# Surrogate-model predictions for real and hypothetical materials

When Ta8Ir5W7 in C2/m is calculated with ML-r2SCAN, the predicted band gap is 0.0 eV.
When AlPd2Pt in P4/mmm is calculated with ML-r2SCAN-L, the predicted band gap is 0.0 eV.
We ran ML-r2SCAN on TmRu3 in Pm-3m (remark: 4f levels left out) and found that its predicted band gap is 0.0 eV.
When La2AsO4 in P63/mmc is calculated with ML-r2SCAN, the predicted band gap is 0.0 eV.
We ran ML-r2SCAN+U on Mg30ZnMnO32 in P4/mmm and found that its predicted band gap is 3.6 eV.
When Ga(HF2)F2 in P21/m is calculated with ML-r2SCAN+rVV10, the predicted band gap is 6.5 eV.
We ran ML-r2SCAN on ScZr2TaC4 in R-3m and found that its predicted band gap is 0.0 eV.
When Ti6NiAs2 in P-62m is calculated with ML-r2SCAN, the predicted band gap is 0.0 eV.
We ran ML-r2SCAN+U on LaNiF5 in C2/c and found that its predicted band gap is 5.1 eV.
When V3Cr8Al in P1 is calculated with ML-r2SCAN, the predicted band gap is 0.0 eV.
We ran ML-r2SCAN+U on SrPdS2 in Cmcm and found that its predicted band gap is 0.4 eV.
When Rb5Sc5Te2S16 in R3m is calculated with ML-r2SCAN, the predicted band gap is 1.1 eV.